Estimates for ideal, clean interfaces

crystal, method, remark, result
hexagonal Re(0001) covered by cubic LaPb3(110), ML-estimated r²SCAN+rVV10, -, work of separation per unit area 2.29 J/m²
P63/mmc Co(10-10) on P63/mmc TaS2(0001), ML-estimated r²SCAN+rVV10, -, work of separation per unit area 1.69 J/m²
C2/m TaAs2(20-1) on P-3m1 CaMg2Bi2(10-11), ML-estimated r²SCAN+rVV10, this method failed a lab check: work of separation, work of separation per unit area 0.8 J/m²
Zn(0001)/Sc-ended ScB2(11−21), ML-estimated r²SCAN+rVV10, "this method has passed no lab check, and failed one on pairs that react", interface separation energy 1.88 J/m²
α-SrTa2O6(100) covered by hexagonal WS2(0001), ML-estimated r²SCAN+rVV10, -, work of separation per unit area 0.34 J/m²
P4/nmm ZrSiSe(001) on Pm-3m Rb3AuO(100), ML-estimated r²SCAN+rVV10, this method failed a lab check: work of separation, work of separation per unit area 0.46 J/m²
tetragonal BaWO4(001) covered by rhombohedral SmSI(0001), ML-estimated r²SCAN+rVV10, -, work of separation per unit area 0.25 J/m²
Al(111)/TaC(001), ML-estimated r²SCAN+rVV10, "this method has passed no lab check, and failed one on pairs that react", interface separation energy 1.78 J/m²
I4/mcm Hf2Si(101) on P-6m2 MoP(0001), ML-estimated r²SCAN+rVV10, -, work of separation per unit area 4.34 J/m²
Ir(001)/MoSi2(101), ML-estimated r²SCAN+rVV10, "this method has passed no lab check, and failed one on pairs that react", interface separation energy 5.07 J/m²
monoclinic Ni5Ge3(100) covered by cubic CoSi(110), ML-estimated r²SCAN+rVV10, -, work of separation per unit area 3.56 J/m²
fcc Cu(110) covered by cubic LiZn(100), ML-estimated r²SCAN+rVV10, -, work of separation per unit area 2.55 J/m²